Estimated by a model fitted to DFT

{"compound": "HfO2", "space_group": "Pca21", "system": "Ta on Hf's site next to Ti on Hf's site", "method": "ML-predicted HSE06", "remark": "shallow levels aren't counted", "ε(-5/-6) − E_V [eV]": 5.84}
{"compound": "zinc-blende SiC", "system": "1NN complex of one Cl atom in an interstitial position with a single Sn atom replacing Si", "method": "surrogate HSE06", "binding energy, neutral complex from neutral partners [eV]": -0.05}